Surrogate-model predictions

{"compound": "Zr(0001) on NbSi2(11−21)", "method": "surrogate r²SCAN+rVV10", "remark": "this method has passed no lab check, and failed one on pairs that react", "W_sep [J/m^2]": 4.22}
{"compound": "RuGe(100) deposited on Ca4Bi2O(001)", "method": "surrogate r²SCAN+rVV10", "W_sep [J/m^2]": 1.91}
{"compound": "Mo2B(211) deposited on NaBr(100)", "method": "surrogate r²SCAN+rVV10", "remark": "this method failed a lab check: work of separation", "W_sep [J/m^2]": 0.67}
{"compound": "Zn(0001) deposited on InSb(100)", "method": "surrogate r²SCAN+rVV10", "remark": "this method failed a lab check: work of separation", "W_sep [J/m^2]": 0.78}